{"compound": "Ca2MgO3", "space_group": "P-3m1", "system": "(10-12) surface", "method": "ML-r2SCAN meta-GGA", "E_surf [J/m2]": 0.8}
{"compound": "amorphous SiO2/HfO2 with a mixed-oxide dipole layer (75% Nd, 25% Pr)", "method": "ML-r2SCAN meta-GGA", "remark": "a learned potential made the glass; this method failed a lab check; the HfO2 is largely crystalline", "change in threshold voltage [V]": -0.59}
{"compound": "Ga2AsP (001)–Cr3Ga interface", "method": "ML-r2SCAN with HSE06 band edges", "remark": "this method failed a lab check", "electron injection barrier [eV]": 1.1}
{"compound": "C14H9BrN2", "space_group": "P21", "method": "ML-r2SCAN meta-GGA", "total (electronic + ionic) dielectric constant": 4.1}
{"compound": "Ba2ZrPd", "space_group": "Pnma", "system": "(001) surface", "method": "ML-r2SCAN meta-GGA", "E_vac − E_F [eV]": 2.3}
{"compound": "a-ZrO2 with a Nb3Ir metal gate", "method": "ML-r2SCAN meta-GGA", "remark": "a learned potential made the glass; this method failed a lab check", "effective work function (EWF) [eV]": 3.9}
{"compound": "SiGe (110)–Zr3Cu4Si2 interface", "method": "ML-r2SCAN meta-GGA", "interfacial energy [J/m2]": 0.6}
{"compound": "HLaO2SeSr", "space_group": "R-3m", "method": "ML-r2SCAN meta-GGA", "predicted band gap [eV]": 2.9}
{"compound": "(0001)-oriented Sc2Sn3Sr3 surface", "space_group": "P63/mcm", "method": "ML-r2SCAN meta-GGA", "E_vac − E_F [eV]": 2.7}
{"compound": "Se3SnTe", "space_group": "P63mc", "method": "ML-r2SCAN+rVV10", "elastic shear modulus [GPa]": 16}
{"compound": "KSTl", "space_group": "P3m1", "method": "ML-r2SCAN+rVV10", "predicted band gap [eV]": 1.9}
{"compound": "I4RbTl3", "space_group": "Cmmm", "method": "ML-r2SCAN+rVV10", "electron effective mass [m_e]": 0.3}
{"compound": "AcAsO3", "space_group": "Pm-3m", "method": "ML-r2SCAN meta-GGA", "K_0 [GPa]": 149}
{"compound": "GeSe monolayer on a Cu (110) electrode", "method": "ML-r2SCAN+rVV10 with HSE06 band edges", "remark": "this method failed a lab check", "electron injection barrier [eV]": 0.9}
{"compound": "Sr2AgZn3", "space_group": "Fmmm", "method": "ML-r2SCAN meta-GGA", "predicted band gap [eV]": 0.0}
{"compound": "H6NaNiY", "space_group": "F-43m", "method": "ML-HSE06 hybrid DFT", "predicted band gap [eV]": 0.8}